Estimated by a model fitted to DFT

CaF2 (Fm-3m), vacancy-mediated As diffusion, fluorite-type, on Ca's site, paired with a vacancy of Ca, charge +1; surrogate r2SCAN; kinetic barrier to long-range diffusion 2.33 eV
ZnSe (F-43m), Mo migration by the vacancy mechanism, zinc-blende, on Zn's site, paired with a vacancy of Zn, charge -2; ML-predicted r2SCAN; migration barrier 1.62 eV
Y2O3 (Ia-3), mobile interstitial S in charge state -2, bixbyite; ML-estimated r2SCAN; activation energy for migration 1.7 eV
HfO2 (Pca21), Ca_Hf-Mo_Hf complex; ML-HSE06 (remark: shallow levels aren't counted); location of ε(-5/-6) above the valence band edge 5.81 eV
monoclinic ZrO2, Mg-on-Zr substitution next to a single Zr atom replacing O; ML-estimated HSE06 (remark: shallow levels aren't counted); ε(+4/+2) referenced to the valence band edge 2.52 eV
hexagonal La2O3, N on O's site next to interstitial N; ML-predicted HSE06; stabilization energy of the pair in N_O(-1) + N_i(+1) → N_O–N_i(0) 1.13 eV
InGaZnO4 (P2/m), complex of the Li-on-Zn substitution and Y at a site normally held by Zn at nearest-neighbour separation, an ordered alloy; estimated HSE06; binding energy of the +1 complex 0.19 eV
bixbyite In2O3 (Ia-3), Zn substituting for In directly beside substitutional B on the In site; ML-predicted HSE06; binding energy with pair and constituents neutral 0.54 eV
4H-SiC (P63mc), nearest-neighbour pair of one O atom in an interstitial position and the Cr_i defect; ML-estimated HSE06; binding energy for all-neutral constituents 1.67 eV
bulk hexagonal BN, Cl interstitial immediately neighbouring a single Cd atom replacing B; ML-estimated HSE06; pair binding energy (Cd_B(-1) + Cl_i(+1) → Cd_B–Cl_i(0)) 2.1 eV
B1 MgO, Li_Mg-Mn_i pair; estimated HSE06; binding energy (positive if they attract) (Fermi level at mid-gap) 1.35 eV
hexagonal GaN, one Ta atom in place of a host Ga atom paired with the N_i defect at nearest-neighbour distance; estimated HSE06; fixed-charge binding energy for Ta_Ga(+1) + N_i(0) → Ta_Ga–N_i(+1) 2.13 eV